Estimates from a network trained on simulations (not calculations).

ML-DFT-r2SCAN gives the a-SiO2–NiSc interface (remark: a learned potential made the glass; this method failed a lab check) an effective work function (EWF) of 3.36 eV. ML-DFT-r2SCAN predicts that the a-Al2O3–crystalline Ir3Nb interface, with 7 O/nm² at the interface (remark: a learned potential made the glass; this method failed a lab check) has an effective work function (EWF) of 5.79 eV. ML-DFT-r2SCAN predicts that crystalline Hf3MoC4 on amorphous HfO2 (remark: a learned potential made the glass; this method failed a lab check) has an effective work function (EWF) of 4.12 eV. ML-DFT-r2SCAN predicts that the a-Al2O3–crystalline Hf3NiC4 interface, with 4.5 O/nm² at the interface (remark: a learned potential made the glass; this method failed a lab check) has an effective work function (EWF) of 3.78 eV. ML-DFT-r2SCAN gives the a-Al2O3–Ba3Hf interface, with 7 O/nm² at the interface (remark: a learned potential made the glass; this method failed a lab check) an effective work function (EWF) of 3.12 eV. ML-DFT-r2SCAN predicts that crystalline MoTiN2 on amorphous HfO2 (remark: a learned potential made the glass; this method failed a lab check) has an effective work function (EWF) of 3.83 eV. ML-DFT-r2SCAN gives the a-ZrO2–crystalline titanium interface, with 4.5 O/nm² at the interface (remark: a learned potential made the glass; this method failed a lab check) an effective work function (EWF) of 3.53 eV. ML-DFT-r2SCAN gives the a-HfSiO4–Au3Be interface (remark: a learned potential made the glass; this method failed a lab check) an effective work function (EWF) of 4.49 eV. ML-DFT-r2SCAN gives the a-HfO2–crystalline Hf3NbN4 interface, with 4.5 O/nm² at the interface (remark: a learned potential made the glass; this method failed a lab check) an effective work function (EWF) of 4.17 eV. ML-DFT-r2SCAN gives crystalline Ba3ScC4 on amorphous HfO2 with 2 O/nm² between them (remark: a learned potential made the glass; this method failed a lab check) an effective work function (EWF) of 3.38 eV. ML-DFT-r2SCAN predicts that the a-HfSiO4–Cu3Sr interface (remark: a learned potential made the glass; this method failed a lab check) has an effective work function (EWF) of 3.69 eV. ML-DFT-r2SCAN gives the a-HfO2–Mn3W interface (remark: a learned potential made the glass; this method failed a lab check) an effective work function (EWF) of 4.00 eV. ML-DFT-r2SCAN predicts that BeSb on amorphous ZrO2 (remark: a learned potential made the glass; this method failed a lab check) has an effective work function (EWF) of 3.79 eV. ML-DFT-r2SCAN gives the a-Al2O3–Mo3Ru interface (remark: a learned potential made the glass; this method failed a lab check) an effective work function (EWF) of 4.08 eV. ML-DFT-r2SCAN predicts that the a-Al2O3–crystalline NbScN2 interface, with 7 O/nm² at the interface (remark: a learned potential made the glass; this method failed a lab check) has an effective work function (EWF) of 5.48 eV. ML-DFT-r2SCAN gives SbZr on amorphous HfO2 with 2 O/nm² between them (remark: a learned potential made the glass; this method failed a lab check) an effective work function (EWF) of 3.83 eV.